Estimated by a model fitted to DFT

Q: What does estimated hybrid DFT (HSE06) give for O on Hf's site next to P on O's site in monoclinic HfO2 (space group P21/c)?
A: The binding energy (positive if they attract) (O_Hf(-3) + P_O(-1) → O_Hf–P_O(-4)) is 1.37 eV.